# Approximate values from a learned model for possibly hypothetical materials

When interstitial N in Ca3Al3SbSi2O14 in P321 is calculated with an ML model of the study of a defect (r2SCAN, against HSE06's band edges) (remark: further charges may be stable), the defect's formation energy in mid-gap, under the growth that favours it is 5.16 eV.

When Tl$_4$Pu$_3$ZrS$_8$ in R$\bar{3}$m, No. 166 is calculated with ML-r2SCAN+rVV10, the formation energy is -1.47 eV per atom.

When the (112) surface of C8H6Br2Cl2CuN4 in P21/c (from the bulk band edges) is calculated with ML-r2SCAN+rVV10, the ionization potential is 6.26 eV.

We ran ML-HSE06 on interstitial H in CsSeCN in Pnma (remark: further charges may be stable) and found that its transition level above valence band (0/-1) is 2.36 eV.